Every entry in this file is a machine-learned estimate of what the listed functional would return, not a calculated or measured result. Some random noise has been added.

Turning to the vanadium interstitial trapped by a monovacancy with one Bi substituted in its first shell in diamond-cubic germanium (Fd-3m), the ML-HSE06 interstitial trapping energy (energy before capture minus energy after, neutral charge states throughout) amounts to 2.55 eV.
The short answer is that the ML-r2SCAN solute segregation energy (energy with the dopant at its preferred interface site less that with it in the semiconductor) for interstitial Hf placed at the Zr2Si-on-SiGe(110) interface (remark: an idealized interface) is about -2.5 eV.
The short answer is that the ML-r2SCAN relaxed separation work for TiN(001) in contact with AlF3(01-12) across an interface containing 4.2 atoms of S per square nanometre (remark: not checked against measurements) is 0.4 J m-2.
In the ML-HSE06 description of the (Hf_i–V_Ce) defect complex in ceria (cerium(IV) oxide) (Fm-3m), the pairing energy for neutral pair from neutral constituents (positive means attraction) is 8.8 eV.
The short answer is that the ML-HSE06 binding energy (positive if they attract) (between neutral defects) for a pair made of the carbon interstitial and the ruthenium interstitial in wurtzite BeO is 4.2 eV.
Q: What is the ML-HSE06 E_bind (neutral pair from neutral constituents, energy cost of separating the pair) for a complex of sulfur replacing germanium and rhenium replacing silicon in zincblende Si₀.₅Ge₀.₅ (F-43m, atomically ordered alloy)? A: 2.43 eV.
Based on ML-r2SCAN, the interfacial segregation energy for the N interstitial at the a-Zr0.6Tm0.4O1.54N0.17/Si(100) interface (remark: an idealized interface; a learned potential made the glass) is estimated at about -2.0 eV.
For an extra Zr atom on the monolayer in the first coordination shell of the Mo adatom in ML MoTe2, ML-HSE06 gives the pair stabilization energy (energy saved by combining two neutral defects into a neutral complex) as 2.4 eV.
The binding energy of the complex (neutral defects, isolated defects minus complex) for the Cr(Cu)–Sb(Cu) center in dicopper oxide (Pn-3m), according to ML-HSE06, is 2.1 eV.
Note on an extra Pt atom between lattice sites in the interfacial region of ZrGe (FeB type)/Si(111) (remark: an idealized interface): dopant segregation energy with ML-r2SCAN is -2.2 eV.
For reference, the ML-r2SCAN bulk-to-interface transfer energy (dopant energy at the best interface site minus that in the semiconductor) for a single Pd interstitial at an interface site in the a-Al2O3/Si(100) stack (remark: an idealized interface; a learned potential made the glass) is -0.4 eV.
If ML-HSE06 is used for the Ni–Cu complex (Ni_Si–Cu_Si) in zinc-blende Si0.5Ge0.5 (F-43m, modeled as an ordered alloy), the resulting binding energy of the complex for neutral pair from neutral constituents (> 0 is attractive) is about 0.3 eV.
For a system consisting of a molybdenum interstitial complexed with a tellurium substitutional on oxygen in m-HfO$_2$, the ML-HSE06 pairing energy (positive means attraction) for neutral pair from neutral constituents is 0.5 eV.
ML-HSE06 puts the neutral binding energy (referenced to the two isolated neutral defects, positive if pairing is favoured) for an adsorbed S atom directly beside the Cu adatom in ML MoTe2 at 1.6 eV.
Density functional theory with ML-r2SCAN puts the segregation energy for the Cu_i defect at an interface site in the CaSi (CrB type)/SiGe(100) stack (remark: an idealized interface) at about -0.8 eV.
